The numbers that follow are not calculations or measurements: all are machine-learned estimates of what the specified method would give. Some random noise has been added.

The surrogate DFT-r2SCAN prediction for the segregation energy (best interface site versus semiconductor bulk, negative values favour pile-up) of an interface between Sc0.9Al0.1O1.5 and Si(100) containing magnesium on the Si sublattice (remark: an idealized interface; a learned potential made the glass) is about -1.5 eV.
We report the surrogate DFT-r2SCAN interfacial dopant segregation energy for a single sodium interstitial where TiAl (L10) meets Ge(111) (remark: an idealized interface) as -0.9 eV.
Turning to an interface between V3Ge and Si(100) containing the Ga_Si substitutional defect (remark: an idealized interface), the surrogate DFT-r2SCAN interface segregation energy (referenced to the dopant inside the semiconductor, negative if the best interface site attracts it) amounts to -0.87 eV.
Surrogate DFT-r2SCAN predicts the dopant segregation energy (positive if the dopant prefers the semiconductor interior to every interface site) for the oxygen interstitial located at the Si(111)/PtGe boundary (remark: an idealized interface) to be -0.3 eV.
The bulk-to-interface segregation energy that surrogate DFT-r2SCAN assigns to indium at a site normally held by Si at the plane of contact between YGe (CrB type) and Si(110) (remark: an idealized interface) is about -1.12 eV.
Next is a substitutional germanium atom sitting between the Ga0.9Al0.1O1.5 film and the Si(100) surface (remark: an idealized interface; a learned potential made the glass), where surrogate DFT-r2SCAN puts the segregation energy (best interface site versus semiconductor bulk, negative values favour pile-up) at -0.2 eV.
For the phosphorus-on-Si substitution at the Si(100) face beneath a layer of ZrGe (remark: an idealized interface), the surrogate DFT-r2SCAN solute segregation energy (energy with the dopant at its preferred interface site less that with it in the semiconductor) is -1.95 eV.
Estimated interfacial segregation energy for germanium on the Si sublattice at the plane of contact between Sb and Si(111) (remark: an idealized interface) (surrogate DFT-r2SCAN): -0.2 eV.
Using surrogate DFT-r2SCAN, we find that the best-site segregation energy (interface minus semiconductor interior) for interstitial iron at the Nb (bcc)/Ge(111) interface (remark: an idealized interface) is about -3.22 eV.
Evaluating the interface segregation energy for substitutional gallium at the interface of Y5Ge3 on Ge(111) (remark: an idealized interface) with surrogate DFT-r2SCAN gives -0.37 eV.
Next is the Mo_i defect at the interface of Ge(100) with an overlayer of Ca5Ge3 (remark: an idealized interface), where surrogate DFT-r2SCAN puts the interface segregation energy at -1.1 eV.
